compound	space group	case	functional	energy to exchange two nearby atoms [eV]
AuAl3	R-3m	Al_Au + Au_Al antisite pair, charge: 0	ML-r2SCAN	1.12